These calculated values have been blurred a little, so none is exact

## monoclinic HfO2 (P21/c), Mg on the Hf sublattice in the first coordination shell of the La-on-Hf substitution
approximate HSE06 results
remark: the host may rearrange around La_Hf–Mg_Hf(0)
pair binding energy (La_Hf(0) + Mg_Hf(0) → La_Hf–Mg_Hf(0)): 1.27 eV